These calculated values have been blurred a little, so none is exact.

Within the approximate r2SCAN approximation, the pairing energy for N_Si¹⁺ + Niᵢ⁰ → (N_Si–Niᵢ)¹⁺ (positive if bound) for the N-Ni pair (N_Si–Niᵢ) in c-silicon takes the value about 0.2 eV.
The approximate HSE06 number for the pairing energy for Fermi level in the middle of the gap (positive if bound) of the Ga-Si pair (GaZn–SiGa) in monoclinic InGaZnO₄ (IGZO) (P2/m, No. 10, ordered alloy phase) is -0.1 eV.
For C on O's site next to Mg on Si's site in α-quartz SiO2 (P3221) (remark: C_O–Mg_Si(+1) may not be converged), we find the approximate r2SCAN pairing energy for C_O²⁺ + Mg_Si¹⁻ → (C_O–Mg_Si)¹⁺ (positive if bound) to be 7.39 eV.
In the case of the C-Si pair (CO–SiHf) in monoclinic hafnia, the pairing energy for C_O²⁺ + Si_Hf⁰ → (C_O–Si_Hf)²⁺ (positive if bound) from approximate HSE06 is 3.07 eV.
The predicted pairing energy for Fermi level at the host's own trapped hole's level (positive if bound) for the N-Sn pair (NO–SnIn) in bixbyite indium(III) oxide (Ia3̄, No. 206) (remark: N_O–Sn_In(+5) has rearranged away from the named sites; the host may rearrange around N_O–Sn_In(+5); N_O–Sn_In(+5) may not be converged; N_O(+5) may not be converged), using approximate HSE06, is about -1.17 eV.
Method: approximate r2SCAN; property: pairing energy for Cᵢ⁰ + Hᵢ¹⁻ → (Cᵢ–Hᵢ)¹⁻ (positive if bound); structure: the C-H pair (Cᵢ–Hᵢ) in diamond cubic silicon; value: 2.19 eV.
The approximate PBE0 data give the pairing energy for V_O²⁺ + V_O²⁺ → (V_O–V_O)⁴⁺ (positive if bound) for an oxygen divacancy (VO–VO) in orthorhombic HfO₂ (hafnia) (Pca2₁, No. 29) as about 0.00 eV.
The pairing energy for Fermi level at the valence band maximum (positive if bound) that approximate HSE06 assigns to the Li-H pair (Li_Be–Hᵢ) in wurtzite beryllia (P6₃mc, No. 186) is 0.17 eV.
Approximate HSE06 puts the pairing energy for Fermi level at the host's own trapped hole's level (positive if bound) for the C-H pair (C_O–Hᵢ) in m-zirconium dioxide (remark: C_O–H_i(+7) may not be converged; C_O(+6) may not be converged) at -0.78 eV.
In the approximate r2SCAN description of the F-La pair (FO–LaZr) in zircon (ZrSiO₄) (remark: F_O–La_Zr(-2) has rearranged away from the named sites; the host may rearrange around F_O–La_Zr(-2); the host may rearrange around F_O(-1)), the pairing energy for F_O¹⁻ + La_Zr¹⁻ → (F_O–La_Zr)²⁻ (positive if bound) is -0.07 eV.
Density functional theory with approximate r2SCAN puts the pairing energy for O_As¹⁺ + Si_Al¹⁺ → (O_As–Si_Al)²⁺ (positive if bound) for O on As's site next to Si on Al's site in zinc-blende AlAs (F-43m) at about -0.9 eV.
